Surrogate-model predictions for materials that may not exist (not calculations):

ML-DFT-r2SCAN predicts that the (101̄0) facet of Ta₂GeN (space group P6₃/mmc) has an electron work function of 3.77 eV.

ML-DFT-r2SCAN predicts that the (001) facet of Zr₄BN (space group P4̄m2) has an electron work function of 3.60 eV.